Predictions of a model fitted to DFT (not first-principles results).

1. Ag<sub>16</sub>In<sub>15</sub>AlSe<sub>16</sub>Te<sub>16</sub> (C2, monoclinic): ML-HSEsol energy of formation -0.5 eV/atom